{"formula": "monoclinic Ba3Ni2V4O14F2", "sg": "C2/m", "xc": "ML-r2SCAN+U", "separation of the two highest valence bands in the VBM spin channel [eV]": 0.02}
{"formula": "rhombohedral Sn2MnWO6", "sg": "R3", "xc": "ML-r2SCAN+U", "separation of the two highest valence bands in the VBM spin channel [eV]": 0.10}